Surrogate-model predictions

Compound	Method	Remark	Work of separation [J/m2]
Li(110) on TiO2(001) (brookite structure)	surrogate r²SCAN+rVV10	this method failed a lab check: a work of adhesion's change between two substrates	2.14
CaMg₂Sb₂(0001)/MgPdF₆(01-12) stack	surrogate r²SCAN+rVV10	-	2.82